crystal & symmetry & case & functional & remark & result \\
\hline
bcc W(111)/AlSb(111)A interface, coincidence cell 2 & - & - & ML-r2SCAN+rVV10 with HSE06 band edges & this method failed a lab check & electron injection barrier 0.85 eV \\
Ba$_{2}$Mg$_{7}$InGa$_{14}$F$_{49}$ & P2$_{1}$, no. 4 & at T = 300 K & ML-r2SCAN & - & lattice thermal conductivity without isotope scattering 1.06 W/m·K \\
Cl-doped hcp-Co at 750 K & - & - & ML-r2SCAN & - & grain boundary segregation free energy -1.10 eV \\
Ru8PdPt & P3m1 & - & ML-r2SCAN & - & estimated band gap E$_{g}$ 0.00 eV \\
Th$_{10}$Ga$_{3}$Te$_{3}$ & P$\bar{6}$2m, no. 189 & (10$\bar{1}$0) slab & ML-r2SCAN & - & electron work function 3.41 eV \\
amorphous Si36B32Al24Hf8 oxide & - & - & ML-r2SCAN & a learned potential made the glass & static relative permittivity ε$_{r}$ 5.15 \\
TiNi$_{9}$Ge$_{2}$ & P4/mmm, no. 123 & neutral titanium monovacancy, Ti-rich limit & ML-r2SCAN & - & defect formation energy 3.60 eV \\
Fddd BaAu2P4(011) on P21/m Zn3Mo2O9(101), fit 2 & - & - & ML-r2SCAN+rVV10 with HSE06 band edges & - & valence band offset of the film with respect to the substrate 2.93 eV \\
In$_{0.6875}$Al$_{0.3125}$As$_{0.4375}$P$_{0.5625}$/In$_{0.3125}$Ga$_{0.6875}$As$_{0.9375}$P$_{0.0625}$, pseudomorphic on GaP(001) & - & - & ML-HSE06+SOC & this method failed a lab check & conduction band offset of the second layer with respect to the first layer -0.04 eV \\
Gd$_{3}$ReO$_{7}$ & P$\bar{6}$m2, no. 187 & - & ML-r2SCAN+U & - & hole mass 3.8 mₑ \\
YMn2O5 & Pbam & - & ML-r2SCAN+U & without LO-TO splitting & highest optical phonon frequency at Γ 716 cm^-1 \\
amorphous SiO$_{2}$/HfO$_{2}$ with a mixed-oxide dipole layer (50% P, 50% V, 3.6×10¹⁴ cations/cm²) & - & - & ML-r2SCAN & a learned potential made the glass; this method failed a lab check; the HfO2 is largely crystalline & threshold voltage shift -0.387 V \\
MgPd$_{4}$Pt$_{2}$ & C2/m, no. 12 & - & ML-r2SCAN & - & Drude plasma frequency 3.55 eV \\
Y2SrO5 & C2/c & Y migration by the vacancy mechanism, charge: 3, path: the easiest & ML-r2SCAN+U on a learned potential's paths & - & migration energy barrier 2.27 eV \\
ZnMnHfO$_{4}$ & Cmcm, no. 63 & - & ML-r2SCAN+U & without LO-TO splitting & highest optical phonon frequency at Γ 733 cm^-1 \\
a-Sn$_{0.6}$Hf$_{0.4}$O$_{2}$–1L-MoTe$_{2}$ interface & - & - & ML-r2SCAN with hybrid band edges & a learned potential made the glass; this method failed a lab check & conduction band offset of the insulator with respect to the semiconductor -0.54 eV \\